These calculated values have been blurred a little, so none is exact

The Zr_Hf-H_i pair in monoclinic HfO2 was studied in approximate HSE06, where its ε(+1/-1) above the valence band maximum equals 3.64 eV.